* monoclinic Mg13Cd3Zn2Ni3O21 (space group Cm): ML-r²SCAN+U hole effective mass 2.52 m_0
* monoclinic CaMg2OF4 (space group Cc): ML-r2SCAN hole effective mass 8.7 m_0
* tetragonal Sr8TiSi3O12F8 (space group P4/nmm): ML-r2SCAN hole effective mass 2.67 m_0
* Ba3MgSb2O9 (space group P-3m1): ML-r2SCAN hole effective mass 2.41 m_0
* rhombohedral Sn2SeI2 (space group R-3m): ML-r²SCAN+rVV10 hole effective mass 0.34 m_0
* monoclinic ZrV(PO4)2 (space group Cc): ML-r²SCAN+U hole effective mass 38 m_0
* monoclinic C13H20N2O5 (space group C2/c): ML-r2SCAN hole effective mass 11.2 m_0
* calcium oxyapatite (Ca10P6O25): ML-r2SCAN hole effective mass 16.8 m_0
* triclinic C20H15ClN2O (space group P1): ML-r²SCAN+rVV10 hole effective mass 9.2 m_0
* orthorhombic KTl2PbCl5 (space group Cmc21): an ML model of a calculation of effective masses (r²SCAN on HSE06's structure, without spin-orbit coupling) direction-averaged hole mass 1.10 m_0
* H38C33Cl2O6 (space group P-1): ML-r²SCAN+rVV10 hole effective mass 17.7 m_0
* monoclinic Pu2PCl13 (space group P21/m): ML-r²SCAN+rVV10 hole effective mass 12.1 m_0
* BaScAsH2 (space group Cmcm): ML-r2SCAN hole effective mass 0.308 m_0
* trigonal Gd2O2Se (space group P-3m1): ML-r2SCAN hole effective mass 0.90 m_0
* triclinic C4H4O4Sn (space group P-1): ML-r²SCAN+rVV10 hole effective mass 3.8 m_0
* Na3Sn(HF2)F6 (space group C2/c): ML-r2SCAN hole effective mass 22.5 m_0
* rhombohedral La3O4F (space group R-3m): ML-r2SCAN hole effective mass 2.49 m_0
* monoclinic C12H12AgNO3S (space group P21): ML-r²SCAN+rVV10 hole effective mass 6.3 m_0
* tetragonal Rb2SnBr5F (space group I4mm): ML-r²SCAN+rVV10 hole effective mass 1.38 m_0
* orthorhombic ZnAl2P2S (space group Pmn21): ML-r2SCAN hole effective mass 0.66 m_0
* K2OsF6 (space group P-3m1): ML-r2SCAN hole effective mass 19.8 m_0
* hexagonal Y3CoNiS7 (space group P63): ML-r2SCAN hole effective mass 2.33 m_0
* CdZn4Se5 (space group C2/m): ML-r2SCAN hole effective mass 0.69 m_0
* rhombohedral Na2LiGdCl6 (space group R3): ML-r²SCAN+rVV10 hole effective mass 5.5 m_0